Surrogate-model predictions

With ML-r²SCAN+rVV10, we obtain for Ir(100)/HfRu(110) a work of separation of 6.07 J/m². Calculations on MoC(10$\bar{1}$0)/Hf$_2$Te(001) with ML-r²SCAN+rVV10 yield a work of separation of 2.13 J/m². With ML-r²SCAN+rVV10, we obtain for Ce(111) on Al-ended Ti2AlN(0001) (211 MAX structure) (remark: this method has passed no lab check, and failed one on pairs that react) a work of separation of 2.53 J/m². Calculations on SrSn$_2$As$_2$(0001)/CuAu(001) with ML-r²SCAN+rVV10 yield a work of separation of 1.5 J/m². With ML-r²SCAN+rVV10, we obtain for ErMg(100)/SrSn$_2$As$_2$(0001) a work of separation of 1.81 J/m². Calculations on MnIr(112)/NbIr$_3$(110) with ML-r²SCAN+rVV10 yield a work of separation of 6.2 J/m². With ML-r²SCAN+rVV10, we obtain for CuAu(110)/TiN(100) a work of separation of 1.65 J/m². With ML-r²SCAN+rVV10, we obtain for I4/mmm BaO2(110) on Fm-3m GeTe(100) a work of separation of 0.47 J/m². With ML-r²SCAN+rVV10, we obtain for the Rh(111)–B-terminated aluminium diboride-type TaB$_2$(0001) interface (remark: this method has passed no lab check, and failed one on pairs that react) a work of separation of 4.65 J/m². With ML-r²SCAN+rVV10, we obtain for WC(10$\bar{1}$0)/SrGa$_4$(112) a work of separation of 2.4 J/m². With ML-r²SCAN+rVV10, we obtain for cubic La(111)/hexagonal NbN(10$\bar{1}$0) a work of separation of 2.96 J/m². Calculations on Ni$_3$N(0001)/bcc W(110) with ML-r²SCAN+rVV10 yield a work of separation of 5.67 J/m². With ML-r²SCAN+rVV10, we obtain for Nb$_3$Sn(110)/InTe(100) a work of separation of 2.59 J/m². Calculations on the Cd(0001)–ζ-Fe2N-type V$_2$C(110) interface with ML-r²SCAN+rVV10 (remark: this method has passed no lab check, and failed one on pairs that react) yield a work of separation of 2.27 J/m². Calculations on NbAu$_2$(10$\bar{1}$1)/Na$_2$PtO$_2$(010) with ML-r²SCAN+rVV10 (remark: this method failed a lab check: work of separation) yield a work of separation of 1.53 J/m². With ML-r²SCAN+rVV10, we obtain for Si(111)/TlInS$_2$(0001) a work of separation of 0.77 J/m². With ML-r²SCAN+rVV10, we obtain for NbRh$_3$(111)/Na(110) a work of separation of 1.61 J/m². With ML-r²SCAN+rVV10, we obtain for Cmcm SrSn(111) on P-6m2 MoP(10-10) a work of separation of 1.72 J/m². Calculations on Fm-3m Li2S(110) on Fm-3m Ba2MgWO6(100) with ML-r²SCAN+rVV10 yield a work of separation of 0.85 J/m². With ML-r²SCAN+rVV10, we obtain for Pd(100)/Ni$_3$S$_2$(10$\bar{1}$1) a work of separation of 2.82 J/m². With ML-r²SCAN+rVV10, we obtain for RuB$_2$(001)/Na(100) a work of separation of 1.71 J/m². With ML-r²SCAN+rVV10, we obtain for rhombohedral MoS$_2$(0001)/La$_2$O$_2$S(0001) a work of separation of 0.39 J/m². Calculations on BaMoO$_3$(100)/ScS(100) with ML-r²SCAN+rVV10 yield a work of separation of 2.27 J/m². Calculations on Gd$_2$BiO$_2$(103)/ScRh$_3$(100) with ML-r²SCAN+rVV10 yield a work of separation of 2.46 J/m².